Machine-learning estimates for possibly hypothetical materials.

Y₅Sn₉BSe₇ (C2/m) by ML-r2SCAN+rVV10 → average interband dielectric loss factor ε″ over the 800–2500 nm band 19.2
Ti₂Al₃VNiRu (Pmmm) by ML-DFT-r2SCAN → average interband dielectric loss factor ε″ over the 800–2500 nm band 35.0
ordered Ta₀.₄₃₇₅Nb₀.₅₆₂₅ (Pm3̄m) by ML-DFT-r2SCAN → average interband dielectric loss factor ε″ over the 800–2500 nm band 5.9
Ca₃Ag₆Zn₂ (Im3̄m) by ML-DFT-r2SCAN → average interband dielectric loss factor ε″ over the 800–2500 nm band 40.9
Y₂Pt₄ZnSn₃ (P4̄m2) by ML-DFT-r2SCAN → average interband dielectric loss factor ε″ over the 800–2500 nm band 32.7
Cu36NiS7F22 (I-42d) by ML-DFT-r2SCAN → average interband dielectric loss factor ε″ over the 800–2500 nm band 6.5
TbCoGa₃ (Pm3̄m) by ML-DFT-r2SCAN → average interband dielectric loss factor ε″ over the 800–2500 nm band 33.0
CaCuAl₂Pd₄ (C2/m) by ML-DFT-r2SCAN → average interband dielectric loss factor ε″ over the 800–2500 nm band 30.5
LaYTaP₃Rh₄ (P4̄m2) by ML-DFT-r2SCAN → average interband dielectric loss factor ε″ over the 800–2500 nm band 20.5
Hf₅Sc₅Re₂Rh₃Au₅ (Pc) by ML-DFT-r2SCAN → average interband dielectric loss factor ε″ over the 800–2500 nm band 35.8
Sc₅Rh₄Pd (P4/mmm) by ML-DFT-r2SCAN → average interband dielectric loss factor ε″ over the 800–2500 nm band 38.2
Nb₂Rh₂Ag (P4/mbm) by ML-DFT-r2SCAN → average interband dielectric loss factor ε″ over the 800–2500 nm band 39.8
Ba₁₈Fe₆RuPt₂O₃ (C2/m) by ML-DFT-r2SCAN → average interband dielectric loss factor ε″ over the 800–2500 nm band 17.5
La₄₂Zn₇Co₁₄Cu₅Si₃ (P4/nmm) by ML-DFT-r2SCAN → average interband dielectric loss factor ε″ over the 800–2500 nm band 46.7
V₃O₂ (Cm) by ML-DFT-r2SCAN → average interband dielectric loss factor ε″ over the 800–2500 nm band 28.0
Ni₄FeSe₄ (I4̄2m) by ML-DFT-r2SCAN → average interband dielectric loss factor ε″ over the 800–2500 nm band 26.8
Hf₂InC (R3m) by ML-DFT-r2SCAN → average interband dielectric loss factor ε″ over the 800–2500 nm band 21.1
Au5PtSe5 (C2/m) by ML-DFT-r2SCAN → average interband dielectric loss factor ε″ over the 800–2500 nm band 19.0
La₁₅In₁₈Rh₂ (Fddd) by ML-DFT-r2SCAN → average interband dielectric loss factor ε″ over the 800–2500 nm band 44.3
PdAgGe₄ (P2₁/c) by ML-DFT-r2SCAN → average interband dielectric loss factor ε″ over the 800–2500 nm band 56.7
Pd₃Se (P4/mmm) by ML-r2SCAN+rVV10 → average interband dielectric loss factor ε″ over the 800–2500 nm band 32.1
CaRh₄As₃ (P4/mmm) by ML-DFT-r2SCAN → average interband dielectric loss factor ε″ over the 800–2500 nm band 28.4
Sr₂MgGe₃ (P3m1) by ML-DFT-r2SCAN → average interband dielectric loss factor ε″ over the 800–2500 nm band 10.6
Mn₉ZnGa₂ (P4/mmm) by ML-DFT-r2SCAN → average interband dielectric loss factor ε″ over the 800–2500 nm band 33.5
Ti₇VCu₅Sb₁₆Ir₃₅ (Amm2) by ML-DFT-r2SCAN → average interband dielectric loss factor ε″ over the 800–2500 nm band 35.9
CaTi₃Ni₂ (P6/mmm) by ML-DFT-r2SCAN → average interband dielectric loss factor ε″ over the 800–2500 nm band 35.4
YMg₂MnGa (P4/mmm) by ML-DFT-r2SCAN → average interband dielectric loss factor ε″ over the 800–2500 nm band 29.7
Ni₂RhAu (P4/mmm) by ML-DFT-r2SCAN → average interband dielectric loss factor ε″ over the 800–2500 nm band 56.6
Sc₆IrAl (Pm3̄) by ML-DFT-r2SCAN → average interband dielectric loss factor ε″ over the 800–2500 nm band 38.0
Pd₃In (Pmmn) by ML-DFT-r2SCAN → average interband dielectric loss factor ε″ over the 800–2500 nm band 32.7
Zr₂Pd₉Bi (P4/mmm) by ML-DFT-r2SCAN → average interband dielectric loss factor ε″ over the 800–2500 nm band 31.2
Ti₂Ga₂Mo₃C₃ (R3̄m) by ML-DFT-r2SCAN → average interband dielectric loss factor ε″ over the 800–2500 nm band 33.9